Estimates, from a fitted model

# ML-estimated lattice constant c [Å]; ML-estimated average atomic volume [Å³]; ML-estimated α_L [10⁻⁶/K]; ML-estimated point of fusion [K]; ML-estimated bulk modulus B [gigapascals]
Li3Sn3Ag2 [P42/nnm]: 9.2 19.5 23.9 884 48
ZrMnPt [P-62c]: 5.3 17.0 10.4 1844 150
Cs3CO3F [R-3c, #167]: 10.8 23 29.0 965 26
Sr2SnGe2 [P4/mbm, #127]: 4.75 28 17.3 1164 43
MgNd4OS6 [P6_3mc, #186]: 8.4 21 12.2 1777 80
SmCuSb2 [P4/nmm, #129]: 9.6 23 15.1 1416 75
Na5P12Te19 [P-62m, #189]: 11.9 29 22.9 675 22
EuNaSeF [P4/nmm, #129]: 10.8 21 22.1 1416 44